Surrogate-model predictions

crystal & method & remark & work of separation [J/m²] \\
\hline
cubic Nb(110) on orthorhombic BiNbO$_{4}$(010) & surrogate r²SCAN+rVV10 & this method failed a lab check: work of separation & 1.88 \\
hexagonal Ru(0001) on cubic CsBr(110) & surrogate r²SCAN+rVV10 & this method failed a lab check: work of separation & 0.63 \\
Ag(111) on top of ZnF$_{2}$(110) & surrogate r²SCAN+rVV10 & this method failed a lab check: a work of adhesion's change between two substrates & 0.59 \\
orthorhombic SrSn(111) on cubic CaS(100) & surrogate r²SCAN+rVV10 & this method failed a lab check: work of separation & 0.58 \\
trigonal ZrSe$_{2}$(0001) on hexagonal BeO(11$\bar{2}$0) & surrogate r²SCAN+rVV10 & - & 0.28 \\
orthorhombic Sr$_{3}$Sn$_{2}$O$_{7}$(100) on tetragonal Cu$_{2}$ZnSnSe$_{4}$(100) & surrogate r²SCAN+rVV10 & - & 0.41 \\
tetragonal TaRu(101) on tetragonal SrMoO$_{4}$(101) & surrogate r²SCAN+rVV10 & this method failed a lab check: work of separation & 1.07 \\
cubic Ho$_{2}$O$_{3}$(110) on hexagonal MoSe$_{2}$(0001) & surrogate r²SCAN+rVV10 & - & 0.44 \\
P21/c Pd7Se2(001) on Pm-3m ZrIr3(100) & surrogate r²SCAN+rVV10 & - & 4.08 \\
cubic Co$_{2}$MnSi(111) on cubic BaF$_{2}$(110) & surrogate r²SCAN+rVV10 & this method failed a lab check: work of separation & 0.71 \\
Na(110) on top of LiNbO$_{3}$(11$\bar{2}$0) & surrogate r²SCAN+rVV10 & this method failed a lab check: a work of adhesion's change between two substrates & 0.99 \\
orthorhombic CuSe$_{2}$(101) on monoclinic As$_{2}$Te$_{3}$(201) & surrogate r²SCAN+rVV10 & this method failed a lab check: work of separation & 0.27 \\